Machine-learning estimates for materials that may not exist (not first-principles results).

Crystal	Space group	Case	Method	Remark	Result
ZnBiTe	P4/mmm	(101) surface	ML-RPBE	-	surface energy 0.03 J/m^2
junction between InAsP (P fraction 0.375) and In$_{0.3125}$Al$_{0.6875}$As$_{0.625}$Sb$_{0.375}$ on InP(001)	-	-	ML-HSE06+SOC	this method failed a lab check	barrier height for holes going from the first layer to the second layer -0.20 eV
CsSr6Fe4B6O20	P1	at 300 K	ML-r²SCAN+U	-	κ$_{L}$ (isotopically pure) 1.68 W/(m·K)
Zn(10$\bar{1}$0)/InSe monolayer junction	-	-	ML-r²SCAN+rVV10 with HSE06 band edges	this method failed a lab check	electron Schottky barrier 0.24 eV